- Sr2Si3O8 (R-3m), (20-25) surface, from the bulk band edges: ML-r2SCAN ionization energy 5.81 eV
- Bi$_{2}$PS$_{2}$ (C2/m, no. 12), (2 0 $\bar{1}$) slab, from the bulk band edges: ML-HSE06 ionization energy 4.43 eV
- Hf$_{3}$O$_{2}$S$_{4}$ (C2/m, no. 12), (1 0 0) slab, from the bulk band edges: ML-HSE06 ionization energy 6.83 eV
- TlPoBi3Te2S6 (P-1), (104) surface, from the bulk band edges: ML-HSE06 ionization energy 5.49 eV
- PbSn2O3 (C2/c), (010) surface, from the bulk band edges: ML-r2SCAN ionization energy 4.55 eV
- LiInW2O8 (P2/c), (001) surface, from the bulk band edges: ML-HSE06 ionization energy 9.08 eV
- SbAs$_{7}$S$_{6}$ (Pm, no. 6), (2 0 $\bar{3}$) slab, from the bulk band edges: ML-HSE06 ionization energy 5.93 eV
- ZnSi8P (P-3m1), (10-10) surface, from the bulk band edges: ML-r2SCAN ionization energy 4.81 eV
- SrMg$_{2}$O$_{3}$ (Immm, no. 71), (0 1 1) slab, from the bulk band edges: ML-HSE06 ionization energy 4.25 eV
- Cu17Mg7O24 (Pmm2), (001) surface, from the bulk band edges: ML-HSE06 ionization energy 5.50 eV
- AgPS$_{2}$ (R$\bar{3}$m, no. 166), (0001) slab, from the bulk band edges: ML-HSE06 ionization energy 5.25 eV
- TbTa$_{3}$O$_{9}$ (P$\bar{4}$n2, no. 118), (1 1 0) slab, from the bulk band edges: ML-HSE06 (remark: 4f levels left out) ionization energy 7.97 eV
- NiSb$_{2}$S$_{2}$O$_{4}$F$_{12}$ (P$\bar{1}$, no. 2), (0 1 0) slab, from the bulk band edges: ML-HSE06 ionization energy 9.59 eV
- ZnSb2 (P43212), (001) surface, from the bulk band edges: ML-r2SCAN ionization energy 4.79 eV
- Y2CoCrO6 (P21/c), (10-2) surface, from the bulk band edges: ML-HSE06 ionization energy 6.10 eV
- Cs$_{2}$NaMoCl$_{6}$ (Fm$\bar{3}$m, no. 225), (3 3 1) slab, from the bulk band edges: ML-r2SCAN+U ionization energy 6.14 eV